Surrogate-model predictions for materials that may not exist (not first-principles results)

compound, symmetry, case, theory, remark, result
Ca(111)/bismite-type Bi2O3(010), -, -, ML-r²SCAN+rVV10, this method failed a lab check, ideal work of separation 2.75 J/m2
Mg2HgTe3, "Cc, no. 9", Li substitutional on Mg, ML-r²SCAN+rVV10 with HSE06 band edges, further charges may be stable, charge-state transition level (-1/0) referenced to the VBM 0.24 eV
DyNbO4, C2/c, (010) surface, an ML model of the study of adsorption in HSE06+D4 (starting from r²SCAN+rVV10's structures), -, HSE06-D4 adsorption energy of H2O -0.94 eV
a-Si21.1Sc11.1La3.6O64.2, -, -, ML-HSE06, a learned potential made the glass, predicted energy gap including band tails 5.68 eV
a-SiO2/a-HfO2 heterostructure with a ternary oxide interlayer of 75 cation% W and 25 cation% B, -, -, ML-r²SCAN, a learned potential made the glass; this method failed a lab check; the HfO2 is largely crystalline, shift in threshold voltage -0.209 V
"a-Si–Y–Mg–O–N (21.4 at.% Si, 16.7 at.% Y, 1.6 at.% Mg, 42.2 at.% O and 18.1 at.% N)", -, -, ML-r²SCAN, a learned potential made the glass, ΔE_f -2.70 eV atom⁻¹
NaAlSiTe2Se2, "C2, no. 5", (0 0 1) slab, ML-r²SCAN+rVV10, -, ionisation energy 5.37 eV
K6Zn5Tc2H6O9, "P21/m, no. 11", -, ML-r²SCAN, -, valence-band hole effective mass 13.6 m_0
amorphous Mo90P10 oxide, -, -, ML-r²SCAN, a learned potential made the glass, static relative permittivity 12.6
1L-PtSe2/IrTe2 interface, -, -, ML-r²SCAN+rVV10, -, unrelaxed separation energy per unit area 0.38 J/m2
ScP3O9, P21/c, -, ML-r²SCAN, -, low-frequency dielectric constant 5.83
a-Ga34.4Sn4.7O60.9, -, -, ML-r²SCAN+rVV10, a learned potential made the glass, Young's modulus (Y) 124 GPa
BaxCa1−xTiO3 (x = 0.5)/CaSnO3 interface on Sr0.5Ca0.5SnO3(001), -, -, an ML model of a dielectric-dependent hybrid + SOC, this method failed a lab check, hole barrier from Ba0.5Ca0.5TiO3 into CaSnO3 1.00 eV
LaWGe, "I4/mmm, no. 139", "W–La antisite pair, charge: 0", ML-r²SCAN, -, site-exchange energy for two neighboring atoms 4.33 eV
TiPtPb, "F-43m, no. 216", -, ML-HSE06, -, high-frequency dielectric constant 19.1
interface between RuB2 and α-Ga2O3(0001), -, -, ML-r²SCAN with HSE06 band edges, this method failed a lab check, n-type Schottky barrier height 0.52 eV